Surrogate-model predictions

Q: What does ML-predicted HSE give for B_Si-Sr_C in 3C-SiC (F-43m)?
A: The association energy for neutral pair from neutral constituents (positive means attraction) is 3.37 eV.

Task: estimate the surrogate HSE result for Mo on Hf's site next to interstitial Na in HfO2 (Pca21).
Answer: association energy for Fermi energy at the conduction band edge (positive means attraction) 0.94 eV

Task: estimate the estimated HSE result for I_O-Cu_i in alpha-Al2O3 (R-3c).
Answer: association energy for (I_O-Cu_i)²⁻ formed from I_O¹⁻ + Cu_i¹⁻ (positive means attraction) 0.85 eV

Q: What does ML-predicted HSE give for As on P's site next to Sr on In's site in zinc-blende InP (F-43m)?
A: The association energy for Fermi energy at mid-gap (positive means attraction) is -0.03 eV.

Task: estimate the surrogate HSE result for N on C's site next to interstitial Cl in C (Fd-3m).
Answer: association energy for (N_C-Cl_i)²⁺ formed from N_C¹⁺ + Cl_i¹⁺ (positive means attraction) -0.22 eV

Q: What does ML-estimated HSE give for Mg_Zr-K_i in monoclinic ZrO2 (P2_1/c)?
A: The association energy for Fermi level at the host's own trapped hole's level (positive means attraction) is 0.13 eV.

Q: What does surrogate HSE give for a vacancy of Si next to interstitial Cr in alpha-quartz SiO2 (P3221)?
A: The association energy for (V_Si-Cr_i)⁴⁻ formed from V_Si⁴⁻ + Cr_i⁰ (positive means attraction) is 2.37 eV.

Q: What does surrogate HSE give for Ge_In-Sr_In in cubic In2O3?
A: The association energy for (Ge_In-Sr_In)¹⁺ formed from Ge_In¹⁺ + Sr_In⁰ (positive means attraction) is 0.52 eV.

Q: What does ML-predicted HSE give for Fe_Ga-N_As in ZB GaAs?
A: The association energy for (Fe_Ga-N_As)⁰ formed from Fe_Ga⁰ + N_As⁰ (positive means attraction) is 0.24 eV.

Task: estimate the surrogate HSE result for Ga_Al-Mn_Al in 2H-AlN.
Answer: association energy for (Ga_Al-Mn_Al)⁰ formed from Ga_Al⁰ + Mn_Al⁰ (positive means attraction) 0.01 eV